- amorphous Al68Si24Ca8 oxynitride with 17% N: ML-r²SCAN+rVV10 (remark: a learned potential made the glass) density 2.97 g/cm³
- AsTe4Ti(010) slab (space group Cm): ML-r²SCAN+rVV10 work function 5.00 eV